Approximate values from a learned model for possibly hypothetical materials:

Q: What does ML-r2SCAN give for ZrBaN2 (Fd-3m)?
A: The bulk modulus B_0 is 135 GPa.

Q: What does ML-PBEsol give for Rh9Ir5Al3Sm3 (P3m1)?
A: The bulk modulus B_0 is 210 GPa.

Q: What does ML-r2SCAN give for Co24Mn5 (I-43m)?
A: The bulk modulus B_0 is 185 GPa.

Q: What does ML-r2SCAN give for Zr3Zn9Cr2 (P-3m1)?
A: The bulk modulus B_0 is 104 GPa.

Q: What does ML-r2SCAN+rVV10 give for Pr4Rb6Cs2Te5S5 (R32)?
A: The bulk modulus B_0 is 29.3 GPa.

Q: What does ML-r2SCAN give for Ga3MgY5 (P21)?
A: The bulk modulus B_0 is 58 GPa.

Q: What does ML-r2SCAN+U give for TiPt3O8 (P-1)?
A: The bulk modulus B_0 is 168 GPa.

Task: estimate the ML-r2SCAN+rVV10 result for C9H11NO5S (P21).
Answer: bulk modulus B_0 14.7 GPa

Task: estimate the ML-r2SCAN result for Y4Zn2GaNi (P42/mmc).
Answer: bulk modulus B_0 71 GPa

Q: What does ML-r2SCAN give for YK2 (I4/mmm)?
A: The bulk modulus B_0 is 9.2 GPa.

Q: What does ML-r2SCAN give for Nb2NaO4 (Pmmn)?
A: The bulk modulus B_0 is 96 GPa.

Q: What does ML-r2SCAN give for S5Hg4 (P63/mcm)?
A: The bulk modulus B_0 is 33.0 GPa.